Crystal & Theory & Remark & Predicted E$_{Tauc}$ [eV] \\
\hline
a-Se$_{0.83}$Ge$_{0.1}$Te$_{0.07}$ & ML-r2SCAN with HSE06's shift & a learned potential made the glass; this method failed a lab check & 1.40 \\
a-Ge$_{0.58}$Te$_{0.37}$Sb$_{0.05}$ & ML-r2SCAN with HSE06's shift & a learned potential made the glass; this method failed a lab check & 0.33 \\
amorphous Fe$_{0.84}$P$_{0.08}$Ge$_{0.08}$ alloy & ML-r2SCAN with HSE06's shift & a learned potential made the glass; this method failed a lab check & 3.07 \\
amorphous Pb51Ta49 oxide & ML-r2SCAN with HSE06's shift & a learned potential made the glass; this method failed a lab check & 3.86 \\
a-Bi$_{0.96}$Nb$_{0.04}$O$_{x}$ & ML-r2SCAN with HSE06's shift & a learned potential made the glass; this method failed a lab check & 2.98 \\
amorphous Hf63Zr28Ti9 oxide & ML-r2SCAN with HSE06's shift & a learned potential made the glass; this method failed a lab check & 4.50 \\
a-Te$_{0.54}$Si$_{0.36}$Ge$_{0.1}$ & ML-r2SCAN with HSE06's shift & a learned potential made the glass; this method failed a lab check & 1.06 \\
amorphous zirconium-silicon-selenium (40 at.% Zr, 30 at.% Si and 30 at.% Se) & ML-r2SCAN with HSE06's shift & a learned potential made the glass; this method failed a lab check & 2.34 \\
a-Te$_{0.39}$Ge$_{0.33}$S$_{0.28}$ & ML-r2SCAN with HSE06's shift & a learned potential made the glass; this method failed a lab check & 0.78 \\
amorphous Si80La20 oxynitride with 26% N & ML-r2SCAN with HSE06's shift & a learned potential made the glass; this method failed a lab check & 5.26 \\
a-Hf$_{0.84}$S$_{0.13}$Ge$_{0.03}$ & ML-r2SCAN with HSE06's shift & a learned potential made the glass; this method failed a lab check & 2.77 \\
a-Zr$_{0.76}$Ca$_{0.24}$O$_{x}$ & ML-r2SCAN with HSE06's shift & a learned potential made the glass; this method failed a lab check & 5.22 \\
amorphous gallium lead zirconium oxynitride (Ga$_{0.4}$Pb$_{0.31}$Zr$_{0.29}$O$_{1.159}$N$_{0.221}$) & ML-r2SCAN with HSE06's shift & a learned potential made the glass; this method failed a lab check & 3.16 \\
amorphous Te31S69 & ML-r2SCAN with HSE06's shift & a learned potential made the glass; this method failed a lab check & 1.16 \\
a-Sr$_{0.4}$Si$_{0.39}$Al$_{0.21}$O$_{x}$ & ML-r2SCAN with HSE06's shift & a learned potential made the glass; this method failed a lab check & 5.90 \\
a-InLaAlO$_{x}$ (In:La:Al = 74:16:10) & ML-r2SCAN with HSE06's shift & a learned potential made the glass; this method failed a lab check & 2.66 \\
a-Ta$_{0.58}$Ba$_{0.33}$P$_{0.09}$O$_{x}$ & ML-r2SCAN with HSE06's shift & a learned potential made the glass; this method failed a lab check & 5.08 \\
a-Te$_{0.71}$Sb$_{0.16}$S$_{0.08}$Ge$_{0.05}$ & ML-r2SCAN with HSE06's shift & a learned potential made the glass; this method failed a lab check & 0.56 \\
amorphous Ge16Se60Te24 & ML-r2SCAN with HSE06's shift & a learned potential made the glass; this method failed a lab check & 1.19 \\
a-Si$_{0.57}$Ta$_{0.35}$B$_{0.08}$O$_{x}$ & ML-r2SCAN with HSE06's shift & a learned potential made the glass; this method failed a lab check & 5.24 \\
a-Bi$_{0.48}$Al$_{0.47}$W$_{0.05}$O$_{x}$ & ML-r2SCAN with HSE06's shift & a learned potential made the glass; this method failed a lab check & 3.63 \\
amorphous silicon boron calcium zirconium oxynitride (Si$_{0.8}$B$_{0.08}$Ca$_{0.06}$Zr$_{0.06}$O$_{1.629}$N$_{0.181}$) & ML-r2SCAN with HSE06's shift & a learned potential made the glass; this method failed a lab check & 5.44 \\
amorphous Si67Al20B13 oxide & ML-r2SCAN with HSE06's shift & a learned potential made the glass; this method failed a lab check & 7.15 \\
amorphous Sb35As30P14S21 & ML-r2SCAN with HSE06's shift & a learned potential made the glass; this method failed a lab check & 0.52 \\